ML-r²SCAN with HSE06's shift predicts that glassy Si0.69P0.24Zr0.07O2.12 (remark: a learned potential made the glass; this method failed a lab check) has an estimated optical band gap (Tauc) of 6.26 eV. ML-r²SCAN with HSE06's shift predicts that glassy Se85Si3Zn12 (remark: a learned potential made the glass; this method failed a lab check) has an estimated optical band gap (Tauc) of 1.40 eV. ML-r²SCAN with HSE06's shift predicts that amorphous Hf71C29 oxynitride with 50% N (remark: a learned potential made the glass; this method failed a lab check) has an estimated optical band gap (Tauc) of 3.31 eV. ML-r²SCAN with HSE06's shift predicts that glassy Hf0.54Al0.35Nb0.11O1.88 (remark: a learned potential made the glass; this method failed a lab check) has an estimated optical band gap (Tauc) of 4.46 eV. ML-r²SCAN with HSE06's shift predicts that amorphous Sb17S53Se20Te10 (remark: a learned potential made the glass; this method failed a lab check) has an estimated optical band gap (Tauc) of 1.30 eV. ML-r²SCAN with HSE06's shift gives glassy Y0.56La0.44O1.5 (remark: a learned potential made the glass; this method failed a lab check) an estimated optical band gap (Tauc) of 5.07 eV. ML-r²SCAN with HSE06's shift predicts that amorphous La49Te40Al11 oxide (remark: a learned potential made the glass; this method failed a lab check) has an estimated optical band gap (Tauc) of 3.88 eV. ML-r²SCAN with HSE06's shift predicts that glassy Si0.9Sr0.1O1.9 (remark: a learned potential made the glass; this method failed a lab check) has an estimated optical band gap (Tauc) of 7.01 eV. ML-r²SCAN with HSE06's shift gives glassy La0.45Nb0.21Hf0.2Zn0.14O1.74 (remark: a learned potential made the glass; this method failed a lab check) an estimated optical band gap (Tauc) of 4.65 eV. ML-r²SCAN with HSE06's shift gives amorphous Sc86Y11Mg3 oxide (remark: a learned potential made the glass; this method failed a lab check) an estimated optical band gap (Tauc) of 5.39 eV. ML-r²SCAN with HSE06's shift gives amorphous Sn51Al23Zr17In9 oxide (remark: a learned potential made the glass; this method failed a lab check) an estimated optical band gap (Tauc) of 3.26 eV. ML-r²SCAN with HSE06's shift predicts that glassy Ti0.91La0.09O1.955 (remark: a learned potential made the glass; this method failed a lab check) has an estimated optical band gap (Tauc) of 4.05 eV.